Approximate values: calculated results with some random noise added.

Checked the approximate HSE06 E(5+/1+) - E_VBM for carbon incorporated on the oxygen sublattice paired with germanium incorporated on the gallium sublattice (C(O)–Ge(Ga)) in beta-Ga₂O₃ (C2/m) (remark: C_O–Ge_Ga(+5) may not be converged; the host may rearrange around C_O–Ge_Ga(+5)) and got 1.2 eV.
Note on La on Hf's site next to Y on Hf's site in HfZrO4 (Pc, an ordered alloy) (remark: the host may rearrange around La_Hf–Y_Hf(+1)): E(1+/0) - E_VBM with approximate HSE06 is 0.7 eV.
For the E(1−/2−) - E_VBM for Ag on Zn's site next to a vacancy of Zn in wurtzite ZnO (P63mc), the approximate HSE06 value is 0.8 eV.
Based on approximate HSE06, the E(0/2−) - E_VBM for an interstitial fluorine atom paired with an interstitial fluorine atom (Fᵢ–Fᵢ) in zinc-blende SiGe (an ordered alloy) (remark: F_i–F_i(0) can rearrange into a lower defect; at or just beyond a band edge in HSE06) is estimated at about 0.7 eV.
Using approximate HSE06, we find that the E(1−/3−) - E_VBM for magnesium incorporated on the zirconium sublattice paired with an interstitial fluorine atom (Mg(Zr)–Fᵢ) in monoclinic ZrO₂ (P2₁/c) (remark: Mg_Zr–F_i(-1) can rearrange into a lower defect; Mg_Zr–F_i can rearrange into a lower defect) is 1.7 eV.
The approximate HSE06 E(1+/0) - E_VBM for fluorine incorporated on the oxygen sublattice paired with nitrogen incorporated on the oxygen sublattice (F(O)–N(O)) in rutile GeO₂ is 2.31 eV.
